Predictions of a model fitted to DFT for possibly hypothetical materials (not calculations).

Ba5Gd6Sc4Ge15O50 (I41md) | ML-r²SCAN and HSE06 | high-frequency dielectric constant 3.64
Ba4MnAl2S6F4 (Cmce) | ML-hybrid DFT (HSE06) | predicted energy band gap 3.85 eV
a-Ta0.39Hf0.35Lu0.26O2.06 | ML-DFT (r2SCAN) (remark: a learned potential made the glass) | static dielectric constant ε0 17.7
Na2Y3V3Se4S6 (Fmmm) | ML-DFT (r2SCAN) | plasma energy 0.75 eV
Li4UO5 (I4/m, No. 87), lithium self-interstitial, in the growth environment that most promotes this defect | ML-r²SCAN with HSE06 band edges (remark: further charges may be stable) | formation energy with the Fermi level at midgap 0.06 eV
LiZnTaO4 (P4322), (001) surface, from the bulk band edges | ML-hybrid DFT (HSE06) | valence band maximum below the vacuum level 7.75 eV
Sc3RuN (Pnma, No. 62) | ML-DFT (r2SCAN) | predicted energy band gap 0.00 eV
PoO (P3_221, No. 154), (11-21)-oriented surface | ML-r²SCAN+rVV10 | E_surf 0.39 J/m2
VMn2As4 (C2/m, No. 12) | ML-DFT (r2SCAN) | plasma energy 2.92 eV
NaAgGa2O4 (P-3m1, No. 164) | ML-r²SCANh | formation energy from the elements -1.74 eV/atom
amorphous Ba12Te55S33 | ML-r²SCAN with HSE06's shift (remark: a learned potential made the glass; this method failed a lab check) | predicted E_Tauc 0.88 eV
1L-InSe contacted by NiTe2 | ML-r²SCAN+rVV10 with HSE06 band edges (remark: this method failed a lab check) | n-SBH 0.55 eV
amorphous Zr55P18Ta18Cu9 | ML-DFT (r2SCAN) (remark: a learned potential made the glass) | density 8.07 g/cm3
Cu2BiVO6 (Cmc2_1, No. 36), indium incorporated on the bismuth sublattice | ML-DD-RSH-CAM (remark: further charges may be stable) | (+/0) charge transition level above the VBM 1.23 eV
a-Se0.82Ge0.09P0.09 | ML-r²SCAN+rVV10 (remark: a learned potential made the glass) | elastic modulus (E) 13.0 GPa
H26C11N10O6 (C2/c, No. 15) | ML-r²SCAN+rVV10 | effective mass of a hole (m*h) 8.2 m_e